ML estimates for possibly hypothetical materials.

ML-r2SCAN meta-GGA predicts that NaGeAlO4 (space group I-4) has an electronic permittivity of 2.49.

ML-r2SCAN meta-GGA gives TlInO3 (space group R-3c) an electronic permittivity of 5.99.

ML-r2SCAN meta-GGA predicts that AuI (space group P42/ncm) has an electronic permittivity by r2SCAN of 6.34.

ML-r2SCAN meta-GGA gives SrGd2O4 (space group Fd-3m) an electronic permittivity of 3.69.

ML-r2SCAN meta-GGA predicts that magnesium thiogallate (MgGa2S4) (space group P-42m) has an electronic permittivity of 4.96.

ML-HSE06 hybrid DFT gives CaCo2Sb2O8 (space group Cmc21) an electronic permittivity of 3.73.

ML-HSE06 hybrid DFT predicts that Pb2CdO2Cl2 (space group C2/m) has an electronic permittivity of 4.43.

ML-r2SCAN meta-GGA gives C12H15N3S2 (space group Cc) an electronic permittivity by r2SCAN of 3.02.

ML-HSE06 hybrid DFT predicts that Ce3Y2Tl6Se12 (space group C2/c) has an electronic permittivity of 8.4.

ML-HSE06 hybrid DFT gives Rb2ZnMoF6 (space group Fm-3m) an electronic permittivity of 2.48.

ML-HSE06 hybrid DFT gives KAlSiO4 (space group Pna21) an electronic permittivity of 2.28.

ML-r²SCAN+U and HSE06 predicts that SrNiO2 (space group P-421m) has an electronic permittivity of 4.19.